Machine-learning estimates, not calculations

Calculations on V (110) (Im-3m) on a Co2Si (001) (Pnma) substrate with estimated r2SCAN+rVV10 yield a work per unit area to separate the interface into two free surfaces of 5.4 J/m^2.
Calculations on Mg4Ta2O9 (0001) (P-3c1) on a Mg4Nb2O9 (0001) (P-3c1) substrate with estimated r2SCAN+rVV10 yield a work per unit area to separate the interface into two free surfaces of 2.2 J/m^2.
With estimated r2SCAN+rVV10, we obtain for RbNdSe2 (0001) (R-3m) on a SiO2 (101) (P41212) substrate a work per unit area to separate the interface into two free surfaces of 0.7 J/m^2.
Calculations on Ta5B6 (010) (Cmmm) on a PbSe (110) (Fm-3m) substrate with estimated r2SCAN+rVV10 (remark: this method failed a lab check: work of separation) yield a work per unit area to separate the interface into two free surfaces of 1.5 J/m^2.
Calculations on ZrNi3 (0001) (P63/mmc) on a TaSb2 (001) (C2/m) substrate with estimated r2SCAN+rVV10 yield a work per unit area to separate the interface into two free surfaces of 3.4 J/m^2.
Calculations on TbMg (100) (Pm-3m) on a LaPt2 (100) (Fd-3m) substrate with estimated r2SCAN+rVV10 yield a work per unit area to separate the interface into two free surfaces of 3.1 J/m^2.
With estimated r2SCAN+rVV10, we obtain for I-43d Y2C3(100) on P4/mmm CoPt(001) a work per unit area to separate the interface into two free surfaces of 3 J/m^2.
Calculations on I4/mmm VNi3(001) on P21/m TaSe3(10-2) with estimated r2SCAN+rVV10 yield a work per unit area to separate the interface into two free surfaces of 2.4 J/m^2.